Q: What does ML-HSE06 give for Ba13TaWAu2N6 (P4/mmm)?
A: The estimated electronic band gap is 0.00 eV.

Task: estimate the ML-r2SCAN+rVV10 with HSE06 band edges result for F-43m GaP (110) on a P-3m1 MgBr₂ (0001) substrate.
Answer: valence band offset of GaP with respect to MgBr₂ 2.20 eV